* monoclinic Ba2Mn2Sb2O (space group C2/m, monoclinic), (11-2) slab, from the bulk band edges: ML-HSE06 ionization potential 3.96 eV
* monoclinic LuLaO3 (space group P21/m, monoclinic), (100) slab, from the bulk band edges: ML-r2SCAN+rVV10 ionization potential 5.31 eV
* orthorhombic La2GeO4Se (space group Pbcm, orthorhombic), (201) slab, from the bulk band edges: ML-r2SCAN ionization potential 5.01 eV
* K4MnNp3O12 (space group Im-3m), (100) surface, from the bulk band edges: ML-HSE06 ionization potential 4.35 eV
* LaNd2Ta3As6O27 (space group C2221), (110) surface, from the bulk band edges: ML-HSE06 (remark: 4f levels left out) ionization potential 8.73 eV
* Pb3Nb2O8 (space group R-3m), (0001) surface, from the bulk band edges: ML-HSE06 ionization potential 5.66 eV
* monoclinic RhF5 (space group C2/c, monoclinic), (100) slab, from the bulk band edges: ML-HSE06 ionization potential 10.32 eV
* Ba2CaBN3 (space group P4/mmm), (110) surface, from the bulk band edges: ML-HSE06 ionization potential 2.54 eV
* Sr3YInS6 (space group R-3c), (11-20) surface, from the bulk band edges: ML-HSE06 ionization potential 4.87 eV
* orthorhombic KTb2AgS4 (space group Cmcm, orthorhombic), (100) slab, from the bulk band edges: ML-HSE06 (remark: 4f levels left out) ionization potential 5.26 eV
* trigonal BaBi2O6 (space group P-31m, trigonal), (10-11) slab, from the bulk band edges: ML-r2SCAN ionization potential 7.52 eV
* monoclinic Ga4ReO8 (space group C2/m, monoclinic), (10-1) slab, from the bulk band edges: ML-r2SCAN ionization potential 5.55 eV
* monoclinic LiYMgWN4 (space group Pc, monoclinic), (20-1) slab, from the bulk band edges: ML-r2SCAN ionization potential 4.25 eV
* orthorhombic AgCrZrSe4 (space group Imma, orthorhombic), (101) slab, from the bulk band edges: ML-HSE06 ionization potential 5.01 eV
* rhombohedral ScAlF6 (space group R-3, rhombohedral), (11-20) slab, from the bulk band edges: ML-HSE06 ionization potential 12.06 eV
* orthorhombic Rb2CaCl4 (space group Pnma, orthorhombic), (001) slab, from the bulk band edges: ML-HSE06 ionization potential 7.40 eV